Estimates, from a fitted model

# ML-estimated dielectric constant ε_∞; ML-estimated Debye temperature [kelvins]
O₁₈Pr₄Sc₃Ta₃: 4.41 449
Ba₂Cu(ClO)₂: 4.36 263
Rb₃Sb₂Cl₉: 3.58 167
CrH₂O₂: 3.56 508
K₁₁AgMo₂O₁₂ (potassium silver molybdenum oxide): 2.92 267
BaLaBO4: 3.61 345
Cd₂Si (cadmium silicide): 17.5 273